Calculated results with some random noise added

Ga migration by the interstitial mechanism in SiC in P63mc (4H, charge +1) was studied in approximate r2SCAN, where its migration enthalpy (within the (0 0 1) plane) equals 1.92 eV.